Estimated by a model fitted to DFT

| crystal | functional | remark | interfacial work of separation [J m⁻²] |
|---|---|---|---|
| Fm-3m Ag(111) on P-3m1 TiTe2(0001) | ML-estimated r²SCAN+rVV10 | - | 0.96 |
| Dy(0001)/Na₃OCl(110) stack | ML-estimated r²SCAN+rVV10 | this method failed a lab check: work of separation | 1.22 |
| NbGa₃(001)/NbC(100) stack | ML-estimated r²SCAN+rVV10 | - | 2.29 |
| Sn(100)/LiGaO₂(100) | ML-estimated r²SCAN+rVV10 | this method failed a lab check: a work of adhesion's change between two substrates | 1.19 |